Surrogate-model predictions

We ran ML-estimated HSE06 on the 1NN complex of substitutional Mg on the Hf site with the F interstitial in o-HfO2 (space group Pca21) and found that its equilibrium binding energy at mid-gap is 0.05 eV.